Surrogate-model predictions.

crystal; space group; theory; result
V10NiIr7Rh2; P21/m; ML-DFT (r2SCAN); plasma frequency ω_p 3.26 eV
GaMn3Sb5; P6/mmm; ML-DFT (r2SCAN); plasma frequency ω_p 3.97 eV
Cu4ScY; Immm; ML-DFT (r2SCAN); plasma frequency ω_p 4.89 eV
Ce4AlSiC2; P-6m2; ML-DFT (r2SCAN); plasma frequency ω_p 2.02 eV
MnAuAl; P4/mmm; ML-DFT (r2SCAN); plasma frequency ω_p 5.77 eV
BiMn3La12; P4/mmm; ML-DFT (r2SCAN); plasma frequency ω_p 2.41 eV
NiRh2Ir; P4mm; ML-DFT (r2SCAN); plasma frequency ω_p 6.42 eV
Au8Mn2Ag; C2/m; ML-DFT (r2SCAN); plasma frequency ω_p 5.10 eV
TiNiTe5; Cmcm; ML-r2SCAN+rVV10, from the Fermi surface; average plasma frequency ω_p 3.12 eV
RhHoGe2; Immm; ML-DFT (r2SCAN); plasma frequency ω_p 3.27 eV
ScHfNiIr; F-43m; ML-DFT (r2SCAN); plasma frequency ω_p 4.47 eV
ZnGaAg2; P63/mcm; ML-DFT (r2SCAN); plasma frequency ω_p 7.42 eV
SrIrGa6; P4/mmm; ML-DFT (r2SCAN); plasma frequency ω_p 5.33 eV
FeAlTaSc5Zr; R3m; ML-DFT (r2SCAN); plasma frequency ω_p 2.15 eV
Al3Sc5; P4/mmm; ML-DFT (r2SCAN); plasma frequency ω_p 2.68 eV
AgSc3O; Pm-3m; ML-DFT (r2SCAN); plasma frequency ω_p 2.31 eV